In contrast, Al1.72Ti0.28 has an ML-estimated elastic constant C33 of 150 GPa.